Formula; Symmetry; Method; Density-of-states mass of conduction electrons [mₑ]
cubic K3CrF6; Fm-3m, no. 225; ML-r2SCAN+U; 6.7